{"compound": "CuAuCrO5", "space_group": "Pbcm", "system": "calculated at 300 K", "method": "ML-r2SCAN+U", "lattice thermal conductivity without isotope scattering [W m⁻¹ K⁻¹]": 3.4}
{"compound": "Ba2FeCrO5", "space_group": "P-3m1", "system": "calculated at 300 K", "method": "ML-r2SCAN+U", "lattice thermal conductivity without isotope scattering [W m⁻¹ K⁻¹]": 5.3}
{"compound": "RuOsTe4", "space_group": "P2/m", "system": "calculated at 300 K", "method": "ML-DFT-r2SCAN", "lattice thermal conductivity without isotope scattering [W m⁻¹ K⁻¹]": 25.9}
{"compound": "Zn2SnGe2O8", "space_group": "C2/c", "method": "ML-DFT-r2SCAN", "r2SCAN-BTE orientationally averaged lattice thermal conductivity at 300 K in the isotopically pure limit [W m⁻¹ K⁻¹]": 7.8}
{"compound": "Sr3GeO", "space_group": "Pnma", "method": "ML-r2SCAN+rVV10", "r2SCAN-BTE orientationally averaged lattice thermal conductivity at 300 K in the isotopically pure limit [W m⁻¹ K⁻¹]": 2.09}
{"compound": "W2SiO6", "space_group": "Pnma", "system": "temperature: 300", "method": "ML-DFT-r2SCAN", "r2SCAN-BTE orientationally averaged lattice thermal conductivity at 300 K in the isotopically pure limit [W m⁻¹ K⁻¹]": 19.3}
{"compound": "CsMg4B3N6", "space_group": "Immm", "system": "temperature: 300", "method": "ML-DFT-r2SCAN", "r2SCAN-BTE orientationally averaged lattice thermal conductivity at 300 K in the isotopically pure limit [W m⁻¹ K⁻¹]": 6.4}
{"compound": "CrCuInAlS4", "space_group": "I-4", "method": "ML-DFT-r2SCAN", "r2SCAN-BTE orientationally averaged lattice thermal conductivity at 300 K in the isotopically pure limit [W m⁻¹ K⁻¹]": 3.9}
{"compound": "Sc2O2Se", "space_group": "P63/mmc", "system": "calculated at 300 K", "method": "ML-DFT-r2SCAN", "lattice thermal conductivity without isotope scattering [W m⁻¹ K⁻¹]": 13.7}
{"compound": "SnSe", "space_group": "Cmc21", "method": "ML-r2SCAN+D4", "r2SCAN-BTE orientationally averaged lattice thermal conductivity at 300 K in the isotopically pure limit [W m⁻¹ K⁻¹]": 1.79}
{"compound": "KZn3ScO6", "space_group": "R3m", "method": "ML-DFT-r2SCAN", "r2SCAN-BTE orientationally averaged lattice thermal conductivity at 300 K in the isotopically pure limit [W m⁻¹ K⁻¹]": 6.7}
{"compound": "LiNb3Co3SnBi2", "space_group": "P3m1", "system": "temperature: 300", "method": "ML-r2SCAN+rVV10", "r2SCAN-BTE orientationally averaged lattice thermal conductivity at 300 K in the isotopically pure limit [W m⁻¹ K⁻¹]": 9.3}
{"compound": "CsHTe", "space_group": "Amm2", "method": "ML-r2SCAN+rVV10", "r2SCAN-BTE orientationally averaged lattice thermal conductivity at 300 K in the isotopically pure limit [W m⁻¹ K⁻¹]": 0.79}
{"compound": "Ca2As3", "space_group": "P2/c", "system": "calculated at 300 K", "method": "ML-DFT-r2SCAN", "lattice thermal conductivity without isotope scattering [W m⁻¹ K⁻¹]": 2.50}
{"compound": "SrW2O7", "space_group": "Pnnm", "system": "temperature: 300", "method": "ML-DFT-r2SCAN", "r2SCAN-BTE orientationally averaged lattice thermal conductivity at 300 K in the isotopically pure limit [W m⁻¹ K⁻¹]": 3.05}
{"compound": "Na3TiFe4SnBi6O24", "space_group": "P-1", "system": "at 300 K", "method": "ML-DFT-r2SCAN", "lattice thermal conductivity without isotope scattering [W m⁻¹ K⁻¹]": 1.84}
{"compound": "Ba5Ge2O8(SO4)", "space_group": "Pnma", "system": "calculated at 300 K", "method": "ML-DFT-r2SCAN", "lattice thermal conductivity without isotope scattering [W m⁻¹ K⁻¹]": 0.71}
{"compound": "Ag6Br5Cl", "space_group": "P3m1", "system": "at 300 K", "method": "ML-r2SCAN+rVV10", "lattice thermal conductivity without isotope scattering [W m⁻¹ K⁻¹]": 0.276}
{"compound": "Ca3CdO4", "space_group": "Pmn21", "system": "calculated at 300 K", "method": "ML-DFT-r2SCAN", "lattice thermal conductivity without isotope scattering [W m⁻¹ K⁻¹]": 12.3}
{"compound": "Zn3Cd2B4Se11", "space_group": "Cmc21", "method": "ML-DFT-r2SCAN", "r2SCAN-BTE orientationally averaged lattice thermal conductivity at 300 K in the isotopically pure limit [W m⁻¹ K⁻¹]": 3.16}
{"compound": "MgCd2SrSe4", "space_group": "P21", "system": "calculated at 300 K", "method": "ML-r2SCAN+rVV10", "lattice thermal conductivity without isotope scattering [W m⁻¹ K⁻¹]": 1.03}
{"compound": "Ba3Mg3Al2Sb2P4", "space_group": "P212121", "system": "calculated at 300 K", "method": "ML-DFT-r2SCAN", "lattice thermal conductivity without isotope scattering [W m⁻¹ K⁻¹]": 1.90}
{"compound": "Lu4Si3O12", "space_group": "P-1", "method": "ML-DFT-r2SCAN", "r2SCAN-BTE orientationally averaged lattice thermal conductivity at 300 K in the isotopically pure limit [W m⁻¹ K⁻¹]": 3.8}
{"compound": "BeMgSi2P4", "space_group": "I-4", "system": "calculated at 300 K", "method": "ML-DFT-r2SCAN", "lattice thermal conductivity without isotope scattering [W m⁻¹ K⁻¹]": 40}
{"compound": "Zn3BaO4", "space_group": "Cm", "method": "ML-DFT-r2SCAN", "r2SCAN-BTE orientationally averaged lattice thermal conductivity at 300 K in the isotopically pure limit [W m⁻¹ K⁻¹]": 3.3}
{"compound": "Rb3NaNb2Se7", "space_group": "I212121", "method": "ML-r2SCAN+rVV10", "r2SCAN-BTE orientationally averaged lattice thermal conductivity at 300 K in the isotopically pure limit [W m⁻¹ K⁻¹]": 0.33}
{"compound": "K2TmMn2CuAs6S14", "space_group": "P-1", "system": "at 300 K", "method": "ML-DFT-r2SCAN", "lattice thermal conductivity without isotope scattering [W m⁻¹ K⁻¹]": 0.61}
{"compound": "Yb(OH)2Cl", "space_group": "P21/m", "system": "calculated at 300 K", "method": "ML-r2SCAN+rVV10", "lattice thermal conductivity without isotope scattering [W m⁻¹ K⁻¹]": 5.1}
{"compound": "GeSb2N4", "space_group": "Pbcn", "method": "ML-r2SCAN+D4", "r2SCAN-BTE orientationally averaged lattice thermal conductivity at 300 K in the isotopically pure limit [W m⁻¹ K⁻¹]": 10.3}
{"compound": "Y2In6GeBi2Te16", "space_group": "R-3m", "system": "calculated at 300 K", "method": "ML-DFT-r2SCAN", "lattice thermal conductivity without isotope scattering [W m⁻¹ K⁻¹]": 0.81}
{"compound": "FrTiVF6", "space_group": "Imma", "system": "calculated at 300 K", "method": "ML-r2SCAN+U", "lattice thermal conductivity without isotope scattering [W m⁻¹ K⁻¹]": 1.45}
{"compound": "Au2GeO3", "space_group": "Cmcm", "system": "temperature: 300", "method": "ML-DFT-r2SCAN", "r2SCAN-BTE orientationally averaged lattice thermal conductivity at 300 K in the isotopically pure limit [W m⁻¹ K⁻¹]": 3.7}